| formula | space group | theory | Re(ε) at 633 nm |
|---|---|---|---|
| AlCuRu₂Sc₂ | #72 | ML-r2SCAN | -2.5 |
| Lu4CoPd3 | P4/mmm | ML-r2SCAN | -3.9 |
| Ti₄AsTe₅ | #12 | ML-r²SCAN+rVV10 | 3.0 |
| YScCr2Al4 | Amm2 | ML-r2SCAN | 2.6 |
| Ca₂SrSi₄GeP₃ | #115 | ML-r2SCAN | 6.5 |
| Pt₈Mg₃₁Ca₆Ba₆ | #4 | ML-r2SCAN | -10.6 |
| ZnPtLa₃ | #11 | ML-r2SCAN | -10.2 |
| CuPdLa₂ | #123 | ML-r2SCAN | 1.9 |